Surrogate-model predictions

Within ML-estimated r2SCAN+rVV10, P6$_{3}$/mmc Nb$_{2}$GaC(10$\bar{1}$0) on Pnnm PtGe$_{2}$(010) is found to have a work of interfacial separation of 1.85 J m-2. Sb(0001) on Pd-ended PdCoO2(0001) (delafossite structure) was studied in ML-estimated r2SCAN+rVV10 (remark: this method has passed no lab check, and failed one on pairs that react), where its work of separation (WoS) equals 2.61 J m-2. Within ML-estimated r2SCAN+rVV10, C2/m TaSb$_{2}$(20$\bar{1}$) on P6$_{3}$/mmc Ti(10$\bar{1}$1) is found to have a work of interfacial separation of 2.97 J m-2. Pm-3m ErMg(110) on Pm-3m TaIr3(100) was studied in ML-estimated r2SCAN+rVV10, where its work of interfacial separation equals 4.48 J m-2.